Surrogate-model predictions

* Pm$\bar{3}$m HfRu(111)/I4/mcm Mo$_2$B(001) interface: ML-estimated r²SCAN+rVV10 work of separation 4.92 J/m²
* Im$\bar{3}$m Mo(110)/I4/mcm V$_5$Si$_3$(110) interface: ML-estimated r²SCAN+rVV10 work of separation 5.02 J/m²
* Cmcm YSi(010)/Fm$\bar{3}$m NbN(100) interface: ML-estimated r²SCAN+rVV10 work of separation 1.71 J/m²
* R32 Ni$_3$Se$_2$(10$\bar{1}$1)/Fm$\bar{3}$m KBr(100) interface: ML-estimated r²SCAN+rVV10 (remark: this method failed a lab check: work of separation) work of separation 0.28 J/m²